Estimates for ideal, clean interfaces

- PtCoO<sub>2</sub>(01-12) on tungsten disilicide (001): ML-estimated r2SCAN+rVV10 work of separation 3.02 J/m²
- tantalum dioxide (100) on strontium dialuminate (110): ML-estimated r2SCAN+rVV10 (remark: this method failed a lab check: work of separation) work of separation 2.25 J/m²
- molybdenum digermanide (001) on platinum silicide (100): ML-estimated r2SCAN+rVV10 work of separation 3.17 J/m²
- AgLaOS(001) on lithium iodide (110): ML-estimated r2SCAN+rVV10 work of separation 0.82 J/m²
- yttrium monoselenide (100) on ruthenium(0001): ML-estimated r2SCAN+rVV10 work of separation 2.24 J/m²
- lead(111) on dihafnium silicide (101): ML-estimated r2SCAN+rVV10 work of separation 2.11 J/m²
- yttrium monosilicide (010) on lead chlorofluoride (001): ML-estimated r2SCAN+rVV10 (remark: this method failed a lab check: work of separation) work of separation 0.93 J/m²
- NbAu<sub>2</sub>(10-10) on bismuth ruthenate (111): ML-estimated r2SCAN+rVV10 work of separation 4.13 J/m²
- Cr(110) on Si-ended V3Si(111) (A15 structure): ML-estimated r2SCAN+rVV10 (remark: this method has passed no lab check, and failed one on pairs that react) work of separation 3.93 J/m²
- HfW<sub>2</sub>(110) on thallium bromide (110): ML-estimated r2SCAN+rVV10 (remark: this method failed a lab check: work of separation) work of separation 1.63 J/m²
- AlB2-type yttrium disilicide (10-10) on KSnAs(10-10): ML-estimated r2SCAN+rVV10 (remark: this method failed a lab check: work of separation) work of separation 0.78 J/m²
- yttrium phosphide (100) on MnGa(001): ML-estimated r2SCAN+rVV10 work of separation 2.48 J/m²
- Sr(111) on Ti-ended Ti3AlC2(0001) (312 MAX structure): ML-estimated r2SCAN+rVV10 (remark: this method has passed no lab check, and failed one on pairs that react) work of separation 1.79 J/m²
- Im-3m W(110) on P-3m1 CaI2(0001): ML-estimated r2SCAN+rVV10 (remark: this method failed a lab check: work of separation) work of separation 0.26 J/m²
- Fd-3m HfMo2(111) on P4/nmm SmSF(001): ML-estimated r2SCAN+rVV10 (remark: this method failed a lab check: work of separation) work of separation 2.46 J/m²
- Im-3m Na(100) on I4/mcm RbN3(001): ML-estimated r2SCAN+rVV10 (remark: this method failed a lab check: work of separation) work of separation 0.43 J/m²